Machine-learning estimates, not calculations

A complex of Ca occupying one Hf site and substitutional Fe on the Hf site at nearest-neighbour separation in monoclinic HfO2 was studied in ML-predicted HSE06 (remark: shallow levels aren't counted), where its depth of the 0/-1 level below the CBM equals 4.7 eV.
Substitutional F on the Ta sublattice diffusing with a Ta vacancy in Ta (bcc) was studied in estimated r2SCAN, where its hopping barrier for long-range diffusion equals 1.13 eV.
In(Zn) diffusing via V(Zn) in the -1 charge state in ZnO (wurtzite) was studied in estimated r2SCAN, where its migration energy equals 1.16 eV.
The Mg_Si substitutional defect with a single Fe atom replacing Si as its nearest neighbour in low quartz (SiO2) was studied in ML-predicted HSE06, where its fixed-charge binding energy (q = 0) equals 1.96 eV.
In at a Zn site paired with a F interstitial in zinc-blende ZnS was studied in estimated HSE06 (remark: shallow levels aren't counted), where its +1/0 transition level relative to the CBM (downward) equals 3.37 eV.
Al at a site normally held by Ga and the O_i defect on neighbouring sites in wurtzite GaN was studied in ML-predicted HSE06 (remark: shallow levels aren't counted), where its transition level above valence band (+1/0) equals 0.35 eV.
Si on interstitial sites carrying total charge -2 in θ-Al2O3 was studied in ML-r2SCAN, where its long-range migration barrier equals 1.07 eV.
The 0 state of vacancy-mediated Sb_Si (V_Si partner) in silicon was studied in ML-r2SCAN, where its migration energy equals 1.28 eV.
Within ML-HSE06, an extra O atom between lattice sites in the first coordination shell of the Cl-on-Ge substitution in diamond-cubic Ge in Fd-3m is found to have a reaction energy gain for Cl_Ge(+3) + O_i(0) → Cl_Ge–O_i(+3) of 0.52 eV.
P on C's site next to interstitial Co in diamond was studied in ML-HSE06, where its binding energy at E_F = the conduction band's bottom equals 1.82 eV.
The H interstitial immediately neighbouring Ge substituting for Si in 4H-SiC was studied in surrogate HSE06, where its binding energy at E_F = the conduction band's bottom equals -0.02 eV.
Within ML-r2SCAN, vacancy-assisted Y on Ti sites (with V_Ti) in C54 TiSi2 is found to have a migration barrier of 4.04 eV.
Within estimated HSE06, the N_P-Ni_In complex in zinc-blende InP is found to have a fixed-charge binding energy (q = 0) of 0.02 eV.
Within ML-predicted r2SCAN, Mn_Ga + V_Ga complex carrying total charge -3 in Ga2O3 in C2/m (β-phase) is found to have an activation energy for migration of 2.07 eV.
Zr_int, q = +4 in orthorhombic YF3 was studied in ML-estimated r2SCAN, where its migration barrier equals 2.32 eV.
A nearest-neighbor pair of yttrium at a gallium site and phosphorus at an arsenic site in zinc-blende GaAs was studied in ML-predicted HSE06, where its binding energy (positive if they attract) (between neutral defects) equals 0.15 eV.
S migration by the interstitial mechanism in LaAlO3 in R-3c (rhombohedral, charge +2) was studied in surrogate r2SCAN, where its diffusion barrier equals 1.51 eV.
Within ML-estimated HSE06, As on O's site next to Ge on Zr's site in monoclinic ZrO2 in P21/c (remark: shallow levels aren't counted) is found to have a (+7/+5) level measured from the valence band maximum of 0.64 eV.
The V_O-Li_i pair in tetragonal SnO was studied in estimated HSE06, where its binding energy of the neutral pair equals 0.54 eV.
Within ML-HSE06, fluorine replacing an arsenic atom paired with zinc at a gallium site in In0.5Ga0.5As, with In and Ga in alternate (001) planes (the real alloy is mostly random) is found to have a fixed-charge binding energy for F_As(+2) + Zn_Ga(-1) → F_As–Zn_Ga(+1) of 1.06 eV.
Within ML-DFT-HSE06, a defect pair of a vanadium-on-Si substitution and an As-on-Si substitution in zinc-blende SiGe (alloy in an ordered configuration) is found to have an E_b (neutral pair from neutral constituents, energy released on pairing) of 0.83 eV.
Within estimated HSE06, Br on O's site next to Mo on La's site in A-type La2O3 (remark: shallow levels aren't counted) is found to have a +4/+3 level below the conduction band minimum of 3.18 eV.
Within surrogate r2SCAN, B interstitial [+1] in rhombohedral LiTaO3 is found to have a kinetic barrier to long-range diffusion of 1.2 eV.
Within surrogate HSE06, a single As atom replacing In immediately neighbouring the Nb-on-In substitution in bixbyite In2O3 is found to have a fixed-charge binding energy (q = +4) of -0.86 eV.